Machine-learning estimates, not calculations

ML-estimated r²SCAN+rVV10 gives magnesium(0001)/calcium molybdate (112) (remark: this method failed a lab check: a work of adhesion's change between two substrates) a work of separation of 0.8 J/m². ML-estimated r²SCAN+rVV10 predicts that a tribarium silicate (112)/silicon carbide (110) [F-43m] stack has a work of separation of 0.9 J/m². ML-estimated r²SCAN+rVV10 gives an YZn(100)/thorium monotelluride (111) stack a work of separation of 2.1 J/m². ML-estimated r²SCAN+rVV10 predicts that a hafnium dihydride (101)/TbZn(110) stack has a work of separation of 2.2 J/m². ML-estimated r²SCAN+rVV10 predicts that a LaMg2(111)/diyttrium carbide (10-14) stack has a work of separation of 1.5 J/m². ML-estimated r²SCAN+rVV10 predicts that a chromium aluminum carbide (0001)/Mo3Te4(11-20) stack has a work of separation of 2.3 J/m². ML-estimated r²SCAN+rVV10 predicts that P63mc MoN(11-20) on P21/m ZrS3(001) (remark: this method failed a lab check: work of separation) has a work of separation of 1.2 J/m². ML-estimated r²SCAN+rVV10 predicts that an indium tantalate (110)/rhodium(III) oxide (001) stack has a work of separation of 1.6 J/m². ML-estimated r²SCAN+rVV10 predicts that a BaPd(010)/tin dioxide (101) stack (remark: this method failed a lab check: work of separation) has a work of separation of 1.6 J/m². ML-estimated r²SCAN+rVV10 gives an indium monoselenide (0001) [P6_3/mmc]/beryllium carbide (111) stack a work of separation of 0.3 J/m². ML-estimated r²SCAN+rVV10 predicts that Pm-3m ScPt3(111) on P42/mnm MoO2(100) has a work of separation of 2.1 J/m². ML-estimated r²SCAN+rVV10 predicts that a ruthenium(0001)/CaTi2O4(021) stack has a work of separation of 3.5 J/m². ML-estimated r²SCAN+rVV10 gives a SrGd2O4(001)/Bi12GeO20(100) stack a work of separation of 1.3 J/m². ML-estimated r²SCAN+rVV10 predicts that a RbO(011)/scandium(III) sulfide (001) stack has a work of separation of 0.7 J/m². ML-estimated r²SCAN+rVV10 predicts that a CoGa(110)/NdRhO3(001) stack (remark: this method failed a lab check: work of separation) has a work of separation of 2.3 J/m². ML-estimated r²SCAN+rVV10 predicts that a diyttrium carbide (0001)/trigonal lanthanum oxide (0001) stack (remark: this method failed a lab check: work of separation) has a work of separation of 1.3 J/m².